Surrogate-model predictions

Task: estimate the ML-r2SCAN+rVV10 result for HoFeTe4Cl2O10 in P21.
Answer: electron effective mass 35 electron masses

Task: estimate the ML-r2SCAN result for OsCd₂O₄ in P4₁22, no. 91.
Answer: electron effective mass 4.2 electron masses

Task: estimate the ML-r2SCAN+rVV10 result for Pb₂HfBaBr₄Cl₆ in P3m1, no. 156.
Answer: electron effective mass 2.30 electron masses

Q: What does ML-r2SCAN give for Sr5Ac6SiO16 in I-42d?
A: The electron effective mass is 0.53 electron masses.

Q: What does ML-r2SCAN+rVV10 give for H₁₆IrC₉NO₂ in P1, no. 1?
A: The electron effective mass is 5.5 electron masses.

Q: What does ML-r2SCAN+rVV10 give for In₂SrSe₄ in Pnma, no. 62?
A: The electron effective mass is 0.28 electron masses.

Q: What does ML-r2SCAN+U give for MoLiFrO₄ in C2, no. 5?
A: The electron effective mass is 5.1 electron masses.

Task: estimate the ML-r2SCAN+rVV10 result for SnAl₂Br₈ in C2/m, no. 12.
Answer: electron effective mass 1.20 electron masses

Task: estimate the ML-r2SCAN+rVV10 result for CH₆N₆O₅ in P1̄, no. 2.
Answer: electron effective mass 13.3 electron masses

Q: What does ML-r2SCAN+rVV10 give for C₁₂Li₈Cu₂N₈O₆ in C2/c, no. 15?
A: The electron effective mass is 19.4 electron masses.

Q: What does ML-r2SCAN give for Ca4Ta2O9 in Cmcm?
A: The electron effective mass is 1.17 electron masses.

Q: What does ML-r2SCAN+rVV10 give for Sc₂LuN₃O₁₂ in Pbcn, no. 60?
A: The electron effective mass is 6.2 electron masses.

Q: What does ML-r2SCAN give for LiGd4CuO8 in Cm?
A: The electron effective mass is 1.94 electron masses.

Task: estimate the ML-r2SCAN result for AgCaF₆ in P1̄, no. 2.
Answer: electron effective mass 8.6 electron masses

Task: estimate the ML-r2SCAN+rVV10 result for Rb2Sr8Te9 in R-3m.
Answer: electron effective mass 0.43 electron masses

Q: What does ML-r2SCAN give for InSc₃Te₆ in R3, no. 146?
A: The electron effective mass is 0.69 electron masses.

Q: What does ML-r2SCAN+rVV10 give for K2Na2SeS in P4mm?
A: The electron effective mass is 0.30 electron masses.

Q: What does ML-HSE06 with spin-orbit coupling where it matters, over all directions give for CuH₁₄C₅N₆O₁₀ in Cc, no. 9 (carriers: electrons)?
A: The electron effective mass is 22.7 electron masses.

Q: What does ML-r2SCAN+U give for Mn₁₅AlO₃₂ in R3̄m, no. 166?
A: The electron effective mass is 3.3 electron masses.

Q: What does ML-r2SCAN+rVV10 give for C20H36N2O4 in P-1?
A: The electron effective mass is 7.5 electron masses.

Task: estimate the ML-r2SCAN+rVV10 result for TlTeSe in Cc, no. 9.
Answer: electron effective mass 0.248 electron masses

Q: What does ML-r2SCAN+rVV10 give for Ag₂BaSiOSe₃ in Cm, no. 8?
A: The electron effective mass is 0.237 electron masses.

Task: estimate the ML-r2SCAN result for Ba4SmCu7Sn3Se12S3 in P2221.
Answer: electron effective mass 0.31 electron masses

Q: What does ML-r2SCAN+U give for MoTl₄F₇ in C2/m, no. 12?
A: The electron effective mass is 0.62 electron masses.

Q: What does ML-r2SCAN give for BaSi₁₀P₁₀N₄ in Pc, no. 7?
A: The electron effective mass is 0.60 electron masses.

Task: estimate the ML-r2SCAN result for Hf₈YAc₇P₈S₁₆ in P2₁/m, no. 11.
Answer: electron effective mass 0.40 electron masses

Task: estimate the ML-r2SCAN result for CaIn2P2 in P63/mmc.
Answer: electron effective mass 0.271 electron masses

Task: estimate the ML-r2SCAN result for TlLi₂RbF₆ in R3, no. 146.
Answer: electron effective mass 0.96 electron masses

Q: What does ML-r2SCAN give for Ca₂H₃F in P2/c, no. 13?
A: The electron effective mass is 0.91 electron masses.

Task: estimate the ML-r2SCAN result for CaK₆S₄ in P6₃mc, no. 186.
Answer: electron effective mass 0.42 electron masses

Task: estimate the ML-r2SCAN result for SrZr2O5 in Pnma.
Answer: electron effective mass 1.27 electron masses

Task: estimate the ML-r2SCAN+rVV10 result for GaMgSiAs₃ in P222₁, no. 17.
Answer: electron effective mass 0.260 electron masses